Estimates, from a fitted model

For each compound: ML-estimated energy gap [eV]; ML-estimated bulk modulus K [GPa]; ML-estimated melting temperature T_m [kelvin]; ML-estimated relative permittivity; ML-estimated volume per atom [Å³/atom]
TaCdSe3 is 0.64 46 1242 25.3 24
LiNdS2 is 2.97 51 1722 18.0 21
K3Nb2Se11 [C2/c, no. 15] is 1.56 18 887 11.3 29
Cd0.5Ba0.5Se is 2.29 41 1383 13.9 30
Ga0.9In0.1As is 1.26 72 1332 13.3 23
BaMn2Bi1.7Sb0.3 is 0.11 36 1326 26.8 29
Rb3Sm(PO4)2 is 7.00 51 1539 9.5 16.1
Ag6PSe5Br is 1.51 41 893 12.5 23
Gd4S3O4 is 2.63 100 1921 16.7 17.5
HfS1.76Se0.24 is 1.63 40 1695 26.7 23
Ni2ClO is 2.18 57 1271 7.5 14.0
CuAlEr2Se4 [Cmcm, no. 63] is 1.83 64 1549 14.4 23
CeY3S6 is 1.58 77 1945 17.0 23
Ca2CeS7P2 is 2.56 45 1318 11.3 23
Bi1.2Sb0.8Te3 is 0.15 38 860 160 33
Al2ZnS3.92Se0.08 is 3.67 90 1524 10.0 18.2
Sr2GaFeO5 is 2.29 130 1796 15.1 13.3
Zn0.99Ga0.01S is 3.65 77 1890 8.4 19.8
K5GaO4 is 3.44 41 1164 8.9 19.1
RbGaSe3 is 2.05 19 866 8.9 30
Sr2NiO3 is 2.01 110 2127 12.1 14.4
KAl5S6 is 2.92 34 1281 9.8 23
GaNiSe is 0.87 76 1125 16.7 16.7
H6Ge4S2Se3 is 2.77 13 455 7.3 19.4